Rough figures, taken from calculations and perturbed at random.

The migration barrier in the (0 0 1) plane for lithium hopping between interstitial positions in bulk 2H-WSe2 (q = +1), according to approximate r2SCAN, is about 0.89 eV.
For diffusion of the O(C)-V(C) complex in 3C-SiC (q = +2), the 3D migration barrier expected from approximate r2SCAN is 4.93 eV.
For Ti migration by the vacancy mechanism in HfO2 (P21/c, monoclinic, on Hf's site, paired with a vacancy of Hf, charge -4), the approximate HSE06 migration energy along [0 0 1] is 2.71 eV.
Using approximate HSE06, we find that the migration energy along [0 0 1] for sulfur hopping between interstitial positions in zircon-type HfSiO4 (q = +2) is 2.03 eV.
Within the approximate r2SCAN approximation, the 3D migration barrier for fluorine hopping between interstitial positions in GaAs (q = -1) takes the value 0.8 eV.
For bromine hopping between interstitial positions in rhombohedral YOF (q = -1) (remark: In r2SCAN a form with the displaced host atom further from the guest, or the host further rearranged, lies up to 0.3 eV below the lowest compact form), the migration barrier in the (0 0 1) plane expected from approximate HSE06 is about 1.42 eV.
Checked the approximate r2SCAN migration energy along [0 0 1] for Na migration by the interstitial mechanism in GeO2 (P42/mnm, rutile, charge +1) and got about 0.24 eV.
The approximate r2SCAN number for the migration barrier in the (0 0 1) plane of hydrogen hopping between interstitial positions in wurtzite BeO (q = -1) is 1.61 eV.
The 3D migration barrier obtained with approximate HSE06 for hafnium hopping between interstitial positions in zinc-blende BAs (q = +2) is about 2.31 eV.
In this work, the migration energy along [0 0 1] for chromium hopping between interstitial positions in β-Si3N4 (q = +1, unpaired electrons: 5) at the approximate r2SCAN level is 0.56 eV.
At the approximate r2SCAN level, the migration energy along [0 0 1] for iron hopping between interstitial positions in corundum Al2O3 (q = +2) (remark: At the highest saddle the closed shell isn't the lowest electronic state; If the spin changes on the way, to 4 unpaired electrons, the barrier in r2SCAN could be as low as 3.06 eV; If the spin changes on the way, to 4 unpaired electrons, the barrier in HSE06 could be as low as 2.54 eV; If the spin changes on the way, to 2 unpaired electrons, the barrier in r2SCAN in the smaller cell could be as low as 3.61 eV) is about 4.57 eV.
